Machine-learning estimates, not calculations

{"formula": "Hf0.5Zr0.5O2 in hafnia's polar orthorhombic form, with Hf and Zr in alternate (001) planes", "case": "Ge_Hf substitutional defect adjacent to S occupying one O site", "xc": "ML-estimated HSE06", "remark": "shallow levels aren't counted", "transition level below conduction band (+2/0) [eV]": 3.45}
{"formula": "CdTe", "sg": "F-43m", "case": "0 state of Si on Cd moving with a neighbouring V_Cd, zinc-blende", "xc": "ML-predicted HSE06", "rate-limiting migration barrier [eV]": 2.06}
{"formula": "quartz-type GeO2", "case": "N on O moving with a neighbouring V_O [+3]", "xc": "ML-r2SCAN", "migration barrier [eV]": 2.47}
{"formula": "germanium", "case": "Zn atom occupying a Ge site next to a N_i interstitial", "xc": "ML-HSE06", "equilibrium binding energy at the valence band's top [eV]": 1.08}
{"formula": "c-Si", "case": "Au_Si substitutional defect in the first coordination shell of a single Pt atom replacing Si", "xc": "ML-HSE06", "complex binding energy for total charge +1 [eV]": 1.4}
{"formula": "monoclinic HfO2", "case": "single Re atom replacing Hf adjacent to an interstitial O atom", "xc": "ML-predicted HSE06", "binding energy (positive if they attract) (Re_Hf(+1) + O_i(0) → Re_Hf–O_i(+1)) [eV]": 1.24}
{"formula": "monoclinic ZrO2", "case": "Ge at a Zr site beside a Ba_Zr substitution", "xc": "surrogate HSE06", "remark": "shallow levels aren't counted", "transition level above valence band (0/-2) [eV]": 1.85}
{"formula": "anatase TiO2", "case": "one Y atom in place of a host Ti atom adjacent to Cu occupying one Ti site", "xc": "ML-predicted HSE06", "remark": "shallow levels aren't counted", "ε(0/-1) above the valence band maximum [eV]": 1.15}
{"formula": "bulk 2H-WS2", "case": "nearest-neighbour pair of Sb substituting for W and Nb substituting for W", "xc": "surrogate HSE06", "binding energy, neutral complex from neutral partners [eV]": -0.26}
{"formula": "HfSiO4", "sg": "I41/amd", "case": "In on Hf's site next to K on Hf's site", "xc": "surrogate HSE06", "binding energy (positive if they attract) (In_Hf(-1) + K_Hf(-3) → In_Hf–K_Hf(-4)) [eV]": -0.87}
{"formula": "4H-SiC", "case": "first-neighbour pair formed by Mg occupying one Si site and one Co atom in an interstitial position", "xc": "ML-predicted HSE06", "remark": "shallow levels aren't counted", "0/-1 level below the conduction band minimum [eV]": 1.55}
{"formula": "α-quartz SiO2", "case": "Nb replacing a Si atom next to an O interstitial", "xc": "surrogate HSE06", "binding energy evaluated at the conduction band's bottom [eV]": -0.32}
{"formula": "β-Ga2O3", "case": "Li on Ga's site next to interstitial Fe", "xc": "surrogate HSE06", "remark": "shallow levels aren't counted", "transition level above valence band (+2/+1) [eV]": 0.72}
{"formula": "sphalerite ZnSe", "case": "substitutional Be on the Zn sublattice next to a H atom at an interstitial site", "xc": "ML-predicted HSE06", "binding energy (positive if they attract) (Fermi level at mid-gap) [eV]": 0.39}
{"formula": "YOF", "sg": "R-3m", "case": "C_i carrying total charge 0, rhombohedral", "xc": "estimated r2SCAN", "migration energy [eV]": 2.16}
{"formula": "wurtzite BeO", "sg": "P63mc", "case": "nearest-neighbour pair of Cl on the O sublattice and Ta occupying one Be site", "xc": "ML-estimated HSE06", "pair binding energy at total charge -1 [eV]": 2.84}
{"formula": "α-Al2O3", "sg": "R-3c", "case": "Nb on Al's site next to Te on O's site", "xc": "surrogate HSE06", "remark": "shallow levels aren't counted", "thermodynamic charge transition level (-1/-2) from the valence band [eV]": 7.57}
{"formula": "tetragonal SrTiO3", "sg": "I4/mcm", "case": "Co_i-Fe_i complex", "xc": "ML-HSE06", "remark": "shallow levels aren't counted", "E(+5/+4) − E_VBM [eV]": 1.04}
{"formula": "wurtzite ZnO", "sg": "P63mc", "case": "Cl_O-Li_i complex", "xc": "surrogate HSE06", "neutral-state association energy [eV]": -0.43}
{"formula": "wurtzite GaN", "case": "Ag on Ga's site next to interstitial N", "xc": "surrogate HSE06", "energy lowering upon pairing, Ag_Ga(0) + N_i(+2) → Ag_Ga–N_i(+2) [eV]": 2.07}
{"formula": "InGaZnO4", "sg": "P2/m", "case": "Zr_Zn-V_Zn pair, an ordered alloy", "xc": "ML-HSE06", "binding energy associated with Zr_Zn(+2) + v_Zn(-2) → Zr_Zn–v_Zn(0) [eV]": 1.81}
{"formula": "rhombohedral LaAlO3", "case": "C-on-O substitution next to the Ga-on-Al substitution", "xc": "ML-estimated HSE06", "remark": "shallow levels aren't counted", "ε(+2/0) − E_V [eV]": 2.67}
{"formula": "cassiterite (SnO2)", "case": "B occupying one Sn site as a nearest neighbour of N substituting for O", "xc": "ML-predicted HSE06", "remark": "shallow levels aren't counted", "energy of the +2/-1 transition below the conduction band bottom [eV]": 1.06}
{"formula": "wurtzite AlN", "case": "one Zn atom in place of a host Al atom next to Fe substituting for Al", "xc": "ML-HSE06", "binding energy evaluated at the valence band's top [eV]": 0.03}